These calculated values have been blurred a little, so none is exact.

The approximate r²SCAN data give the migration energy (E$_m$) for three-dimensional transport for P migration by the interstitial mechanism in AlN (P63mc, wurtzite, charge -1) as 1.40 eV.
For reference, the approximate r²SCAN migration energy (E$_m$) for three-dimensional transport for vacancy-assisted diffusion of substitutional O on N sites in rock-salt zirconium(III) nitride (Fm-3m) is 3.7 eV.
In the approximate r²SCAN description of migration of the vanadium interstitial in ordered zinc-blende SiGe (F-43m, neutral, unpaired electrons: 1) (remark: If the spin changes on the way, to 5 unpaired electrons, the barrier in r2SCAN could be as low as 0.89 eV; If the spin changes on the way, to 5 unpaired electrons, the barrier in HSE06 could be as low as 0.68 eV; If the spin changes on the way, to 3 unpaired electrons, the barrier in r2SCAN could be as low as 1.07 eV; If the spin changes on the way, to 3 unpaired electrons, the barrier in HSE06 could be as low as 0.86 eV), the migration energy (E$_m$) for three-dimensional transport is 1.5 eV.
Approximate HSE06 | migration of the Mn interstitial in hexagonal lanthanum sesquioxide (P-3m1, +3 charge state, unpaired electrons: 4) (remark: The lowest form's or the saddle's largest moves, in the smaller cell and then in HSE06, add up to over 0.8 Å, so HSE06's value is less sure) | migration barrier in the (0 0 1) plane | 1.06 eV
